Compound  Space group  Method  Result
rhombohedral PdSr$_3$O$_5$  R3m, #160  ML-r²SCAN shifted to the HSE06 gap  η$_{max}$ of an ideal 0.5 μm thick solar cell (direct transitions only) 6.9 %
TaIrTiPt  I-4m2  ML-r²SCAN  modulus of elasticity 272 GPa
monoclinic PdPrF$_7$  P2$_1$/c, #14  ML-r²SCAN  B/G ratio 1.74
ScTi3InFe3O12  P-1  ML-r²SCAN  maximum local moment m$_{max}$ 3.37 μ_B
triclinic RhCsF$_4$  P$\bar{1}$, #2  ML-r²SCAN  V/N 18.0 Å3/atom
triclinic Si$_5$H$_4$LiAsO$_3$S  P$\bar{1}$, #2  ML-r²SCAN with spin–orbit coupling  r²SCAN energy gap with spin-orbit interaction 3.11 eV
Ba6MgW4O18  P1  ML-r²SCAN with spin–orbit coupling  hole-band spin splitting 1.38 meV
rhombohedral NbHoB$_4$  R3m, #160  ML-r²SCAN  longitudinal sound velocity 8.04 km/s
orthorhombic TlTiO$_5$P  Pnna, #52  ML-r²SCAN with spin–orbit coupling  r²SCAN energy gap with spin-orbit interaction 2.67 eV
monoclinic UTh$_2$Tl$_3$Te$_6$  C2/m, #12  ML-r²SCAN+rVV10 shifted to the HSE06 gap  α$_{dir}$(589 nm) 12.2 per μm
cuprite Cu$_2$O (111) with a L-Mg$_2$NF (001) overlayer, fit 2  -  ML-r²SCAN+rVV10  interface dipole potential step ΔV -1.50 eV
tetragonal BiCa$_2$MnClBr$_2$  P4/mmm, #123  ML-HSE  estimated min. direct gap 1.36 eV